Approximate values from a learned model for real and hypothetical materials.

Calculations on a Ru(0001)/Co-terminated CoSi(111) stack with ML-r2SCAN+rVV10 (remark: this method failed a lab check) yield a W$_{sep}$ of 4.3 J m-2.